CaFe2Mo2O8F2 [C2/m], (111) surface by ML-r2SCAN meta-GGA → γ_surf 0.5 J m⁻²
Ga2In5Mg2 [P-1, no. 2] by ML-r2SCAN meta-GGA → Drude plasma frequency 6.5 eV
Hg2Mn2Ti [I4/mmm, no. 139] by ML-r2SCAN meta-GGA → estimated VBM–CBM gap 0.0 eV
a-P2O5/InGaAs2 insulator-semiconductor interface by ML-r2SCAN with hybrid band edges (remark: a learned potential made the glass; this method failed a lab check) → electron barrier height 4.8 eV
vanadium nitride (100)/ML zirconium triselenide contact by ML-r2SCAN+rVV10 with HSE06 band edges (remark: this method failed a lab check) → Schottky barrier Φ_n 0.4 eV
SrSn0.75Ge0.25O3/KTaO3 on Na0.5Ag0.5Ta0.5Nb0.5O3(001) by an ML model of a dielectric-dependent hybrid+SOC (remark: this method failed a lab check) → E_v(first layer) - E_v(second layer) -0.1 eV
a-Al0.8Sc0.2O1.5/gallium antimonide insulator-semiconductor interface by ML-r2SCAN with hybrid band edges (remark: a learned potential made the glass; this method failed a lab check) → electron barrier height 2.5 eV
OsGa2 [C2/m], (110) surface by ML-r2SCAN meta-GGA → work function 4.7 eV